At the ML-r2SCAN with hybrid band edges level, amorphous Al2Hf2O7 on GaAs (remark: a learned potential made the glass; this method failed a lab check) shows a conduction band offset (Al2Hf2O7 relative to GaAs) of 2.30 eV. At the ML-r2SCAN with hybrid band edges level, 4H-SiC covered by amorphous holmium tantalate (remark: a learned potential made the glass; this method failed a lab check; 4f levels left out) shows a conduction band offset (HoTaO4 relative to 4H-SiC) of 0.30 eV. At the ML-r2SCAN with hybrid band edges level, In2AsP covered by amorphous yttrium oxide (remark: a learned potential made the glass; this method failed a lab check) shows a conduction band offset (Y2O3 relative to In2AsP) of 2.64 eV. At the ML-r2SCAN with hybrid band edges level, 4H-SiC covered by amorphous Zr0.1Ge0.9O2 (remark: a learned potential made the glass; this method failed a lab check) shows a conduction band offset (Ge0.9Zr0.1O2 relative to 4H-SiC) of 0.19 eV. According to ML-r2SCAN with hybrid band edges, amorphous Al0.6Ta0.4O1.63N0.18 on SiGe (remark: a learned potential made the glass; this method failed a lab check) has a conduction band offset (Al0.6Ta0.4O1.63N0.18 relative to SiGe) of 1.29 eV. At the ML-r2SCAN with hybrid band edges level, SiGe covered by amorphous Al0.8Ti0.2O1.6 (remark: a learned potential made the glass; this method failed a lab check) shows a conduction band offset (Al0.8Ti0.2O1.6 relative to SiGe) of 1.44 eV. At the ML-r2SCAN with hybrid band edges level, molybdenum disulfide monolayer covered by amorphous B2Ba2O5 (remark: a learned potential made the glass; this method failed a lab check) shows a conduction band offset (B2Ba2O5 relative to MoS2) of 3.66 eV. According to ML-r2SCAN with hybrid band edges, amorphous P2Si2O9 on Ge (remark: a learned potential made the glass; this method failed a lab check) has a conduction band offset (P2Si2O9 relative to Ge) of 4.47 eV. According to ML-r2SCAN with hybrid band edges, amorphous Al0.9Ho0.1Se1.5 on GaN (remark: a learned potential made the glass; this method failed a lab check; 4f levels left out) has a conduction band offset (Al0.9Ho0.1Se1.5 relative to GaN) of 1.65 eV. At the ML-r2SCAN with hybrid band edges level, amorphous Ta0.5Sn0.5O1.37N0.59 on monolayer WS2 (remark: a learned potential made the glass; this method failed a lab check) shows a conduction band offset (Ta0.5Sn0.5O1.37N0.59 relative to WS2) of 0.09 eV. At the ML-r2SCAN with hybrid band edges level, molybdenum disulfide monolayer covered by amorphous B0.6Sm0.4O1.5 (remark: a learned potential made the glass; this method failed a lab check; 4f levels left out) shows a conduction band offset (B0.6Sm0.4O1.5 relative to MoS2) of 3.31 eV. At the ML-r2SCAN with hybrid band edges level, silicon covered by amorphous Mg0.7La0.3O1.59N0.18 (remark: a learned potential made the glass; this method failed a lab check) shows a conduction band offset (Mg0.7La0.3O1.59N0.18 relative to Si) of 1.47 eV. According to ML-r2SCAN with hybrid band edges, molybdenum diselenide monolayer covered by amorphous Si0.6Al0.4O1.54N0.17 (remark: a learned potential made the glass; this method failed a lab check) has a conduction band offset (Si0.6Al0.4O1.54N0.17 relative to MoSe2) of 2.15 eV. At the ML-r2SCAN with hybrid band edges level, amorphous Si0.8Sc0.2O1.9 on monolayer MoSe2 (remark: a learned potential made the glass; this method failed a lab check) shows a conduction band offset (Si0.8Sc0.2O1.9 relative to MoSe2) of 2.47 eV. At the ML-r2SCAN with hybrid band edges level, tungsten diselenide monolayer covered by amorphous Si0.2Hf0.8O2 (remark: a learned potential made the glass; this method failed a lab check) shows a conduction band offset (Hf0.8Si0.2O2 relative to WSe2) of 1.56 eV. According to ML-r2SCAN with hybrid band edges, gallium nitride covered by amorphous Hf0.8Ca0.2O1.1N0.47 (remark: a learned potential made the glass; this method failed a lab check) has a conduction band offset (Hf0.8Ca0.2O1.1N0.47 relative to GaN) of 1.31 eV. At the ML-r2SCAN with hybrid band edges level, InGaAs2 covered by amorphous BeSiO3 (remark: a learned potential made the glass; this method failed a lab check) shows a conduction band offset (BeSiO3 relative to InGaAs2) of 4.54 eV. At the ML-r2SCAN with hybrid band edges level, indium phosphide covered by amorphous Ti0.7Sc0.3O1.85 (remark: a learned potential made the glass; this method failed a lab check) shows a conduction band offset (Ti0.7Sc0.3O1.85 relative to InP) of 1.45 eV. According to ML-r2SCAN with hybrid band edges, 4H-SiC covered by amorphous Hf0.8Sr0.2N1.8 (remark: a learned potential made the glass; this method failed a lab check) has a conduction band offset (Hf0.8Sr0.2N1.8 relative to 4H-SiC) of -0.45 eV. According to ML-r2SCAN with hybrid band edges, gallium nitride covered by amorphous Ga0.7Si0.3O1.65 (remark: a learned potential made the glass; this method failed a lab check) has a conduction band offset (Ga0.7Si0.3O1.65 relative to GaN) of 1.34 eV. According to ML-r2SCAN with hybrid band edges, amorphous Nb0.7Si0.3O2.01N0.22 on GaN (remark: a learned potential made the glass; this method failed a lab check) has a conduction band offset (Nb0.7Si0.3O2.01N0.22 relative to GaN) of 0.87 eV. According to ML-r2SCAN with hybrid band edges, amorphous Nd0.7In0.3O1.5 on 4H-SiC (remark: a learned potential made the glass; this method failed a lab check; 4f levels left out) has a conduction band offset (Nd0.7In0.3O1.5 relative to 4H-SiC) of -0.95 eV. At the ML-r2SCAN with hybrid band edges level, gallium nitride covered by amorphous Sr0.7Hf0.3O1.3 (remark: a learned potential made the glass; this method failed a lab check) shows a conduction band offset (Sr0.7Hf0.3O1.3 relative to GaN) of 1.57 eV. At the ML-r2SCAN with hybrid band edges level, amorphous Hf0.9Ti0.1O2 on monolayer WSe2 (remark: a learned potential made the glass; this method failed a lab check) shows a conduction band offset (Hf0.9Ti0.1O2 relative to WSe2) of 1.15 eV.